Machine-learning estimates, not calculations

crystal; symmetry; system; functional; remark; result
o-hafnium oxide; Pca21; complex of a substitutional W impurity at the Hf site and a C interstitial defect (W_Hf–C_i); estimated HSE06; shallow levels aren't counted; transition level (4-/6-) below Ec 0.5 eV
4H-silicon carbide; -; diffusion of Si-site Fe via Si vacancies, singly positive; ML-predicted r2SCAN; -; migration barrier 5.02 eV